# Approximate values from a learned model for real and hypothetical materials (not calculations)

At the ML-DFT (r2SCAN) level, In3Cu4Mo8Pt (space group P4/mmm, No. 123) shows a cohesive energy including spin-orbit coupling of 4.50 eV per atom.

At the ML-DFT (r2SCAN) level, ZnPF6 (space group R-3, No. 148) shows a cohesive energy including spin-orbit coupling of 3.93 eV per atom.

According to ML-r²SCAN+rVV10, MnTaS4 (space group P2/m, No. 10) has a cohesive energy including spin-orbit coupling of 4.91 eV per atom.

According to ML-DFT (r2SCAN), Cu8P2Te (space group C2/m) has a cohesive energy including spin-orbit coupling of 3.61 eV per atom.

According to ML-DFT (r2SCAN), InZn3Sn (space group P-1, No. 2) has a cohesive energy including spin-orbit coupling of 1.87 eV per atom.

According to ML-r²SCAN+rVV10, CsAgBaTe2 (space group C2/m, No. 12) has a cohesive energy including spin-orbit coupling of 3.38 eV per atom.

At the ML-DFT (r2SCAN) level, Sr7Ru2Cu2 (space group Imm2, No. 44) shows a cohesive energy including spin-orbit coupling of 2.86 eV per atom.

According to ML-DFT (r2SCAN), Zr5Mn2Nb2Cr5Fe2 (space group I4/mmm, No. 139) has a cohesive energy including spin-orbit coupling of 4.63 eV per atom.

At the ML-DFT (r2SCAN) level, Ho3ZnCr21N29 (space group P63/mmc) shows a cohesive energy including spin-orbit coupling of 4.93 eV per atom.

At the ML-DFT (r2SCAN) level, CaGaB4 (space group Pbam, No. 55) shows a cohesive energy including spin-orbit coupling of 5.26 eV per atom.

At the ML-DFT (r2SCAN) level, ZnIn5O8 (space group F-43m, No. 216) shows a cohesive energy including spin-orbit coupling of 4.22 eV per atom.

According to ML-DFT (r2SCAN), Sr2CoSbN (space group P4/mmm, No. 123) has a cohesive energy including spin-orbit coupling of 3.88 eV per atom.

At the ML-DFT (r2SCAN) level, YbAl (space group P31, No. 144) shows a cohesive energy including spin-orbit coupling of 3.24 eV per atom.

At the ML-DFT (r2SCAN) level, BaMn5Si2Au6 (space group P-3m1) shows a cohesive energy including spin-orbit coupling of 3.86 eV per atom.

According to ML-r²SCAN+rVV10, Li3CuIn4Te8 (space group P-4, No. 81) has a cohesive energy including spin-orbit coupling of 2.93 eV per atom.

At the ML-DFT (r2SCAN) level, HfTiIn2 (space group P4/mmm, No. 123) shows a cohesive energy including spin-orbit coupling of 4.03 eV per atom.

According to ML-DFT (r2SCAN), Ti2Pt3Al2Ge2 (space group P3m1, No. 156) has a cohesive energy including spin-orbit coupling of 5.24 eV per atom.

According to ML-DFT (r2SCAN), HfZrIn4Ru18 (space group P1) has a cohesive energy including spin-orbit coupling of 5.49 eV per atom.

At the ML-DFT (r2SCAN) level, Ca3Zr12Ge2Bi4Te6As4 (space group P4/mmm, No. 123) shows a cohesive energy including spin-orbit coupling of 4.67 eV per atom.

According to ML-DFT (r2SCAN), LaAuIn (space group P63/mmc, No. 194) has a cohesive energy including spin-orbit coupling of 4.07 eV per atom.

At the ML-DFT (r2SCAN) level, Na2AuSb (space group P212121, No. 19) shows a cohesive energy including spin-orbit coupling of 2.54 eV per atom.

According to ML-DFT (r2SCAN), Ca4Zn3C (space group R-3m, No. 166) has a cohesive energy including spin-orbit coupling of 2.58 eV per atom.

At the ML-r²SCAN+rVV10 level, LiOsBr6 (space group R-3m, No. 166) shows a cohesive energy including spin-orbit coupling of 2.79 eV per atom.

At the ML-r²SCAN+rVV10 level, TaMo3Te8 (space group P-6m2, No. 187) shows a cohesive energy including spin-orbit coupling of 3.98 eV per atom.